Estimated by a model fitted to DFT

We ran surrogate r²SCAN on vanadium interstitial migration in bulk 2H-WSe2 (q=+2) and found that its migration barrier is 1.43 eV.
We ran surrogate HSE06 on the Hf_Si–V_Si complex with charge -2 in SiC [F-43m] (3C) and found that its activation energy for migration is 4.09 eV.
We ran estimated r2SCAN on Fe on Ti moving with a neighbouring V_Ti in TiSi2 (C54) and found that its hopping barrier for long-range diffusion is 4.21 eV.
When Be_Sn + V_Sn complex [-6] in rutile SnO2 is calculated with ML-predicted r2SCAN, the migration energy is 1.74 eV.
We ran ML-predicted HSE06 on the 0 state of the interstitial Ru atom in bulk hexagonal BN and found that its migration barrier is 0.42 eV.
When niobium hopping via vacancies in In2O3 [Ia-3] (bixbyite, on In's site, paired with a vacancy of In, charge -3) is calculated with ML-r2SCAN, the migration barrier is 2.76 eV.
When I on the Te site paired with a Te vacancy with charge +1 in ZnTe [F-43m] (zinc-blende) is calculated with surrogate HSE06, the rate-limiting migration barrier is 2.09 eV.
When the Ti_Al-V_Al pair in fcc Al is calculated with ML-r2SCAN, the migration barrier is 1.59 eV.
We ran surrogate r2SCAN meta-GGA on migration of the vanadium interstitial in wurtzite beryllium oxide (5+ charge state) and found that its migration barrier is 2.8 eV.
When the Fe interstitial in the +1 charge state in AlN (wurtzite) is calculated with ML-HSE06, the energy barrier for diffusion (excluding formation) is 1.29 eV.
When the interstitial Ru atom, q = +1 in germanium is calculated with estimated r2SCAN, the energy barrier for diffusion (excluding formation) is 0.53 eV.
We ran ML-predicted HSE06 on N_P + V_P complex in charge state +1 in zinc-blende GaP and found that its migration energy is 2.82 eV.
When vacancy-mediated Mg_Si (V_Si partner) in NiSi (orthorhombic) is calculated with ML-r2SCAN, the diffusion barrier is 1.95 eV.
When Be migration by the vacancy mechanism in ZnSe [F-43m] (zinc-blende, on Zn's site, paired with a vacancy of Zn, charge -2) is calculated with surrogate r2SCAN, the rate-limiting migration barrier is 1.5 eV.
We ran ML-r2SCAN on Cl_W–V_W pair in bcc W and found that its migration barrier is 1.81 eV.
When Nb migration by the vacancy mechanism in GaSb [F-43m] (zinc-blende, on Ga's site, paired with a vacancy of Ga, charge 0) is calculated with ML-estimated HSE06, the rate-limiting migration barrier is 1.91 eV.
We ran surrogate r2SCAN on P hopping via vacancies in Mo [Im-3m] (bcc, on Mo's site, paired with a vacancy of Mo) and found that its migration barrier is 1.46 eV.
When copper migration by the vacancy mechanism in MgO [Fm-3m] (rock-salt, on Mg's site, paired with a vacancy of Mg, charge -1) is calculated with ML-r2SCAN, the rate-limiting migration barrier is 2.22 eV.
When Sn_Pt with a neighbouring V_Pt in Pt [Fm-3m] (fcc) is calculated with surrogate r2SCAN, the long-range migration barrier is 1.36 eV.
When interstitial Sb diffusion in YF3 [Pnma] (orthorhombic, charge +1) is calculated with ML-predicted r2SCAN, the energy barrier for diffusion (excluding formation) is 0.82 eV.
When Cr_i^+1 in GaN (wurtzite) is calculated with surrogate r2SCAN, the kinetic barrier to long-range diffusion is 1.39 eV.
When interstitial vanadium diffusion in cubic InP (indium phosphide) [F4̄3m] (zinc-blende, q=0) is calculated with estimated hybrid DFT (HSE06), the migration barrier is 1.05 eV.
We ran surrogate r2SCAN on W interstitial with charge +2 in InGaAs2 [P-4m2] (ordered zinc-blende) and found that its activation energy for migration is 0.91 eV.
We ran ML-r2SCAN on the Cr_Ir-V_Ir pair in Ir [Fm-3m] (fcc) and found that its migration barrier is 2.37 eV.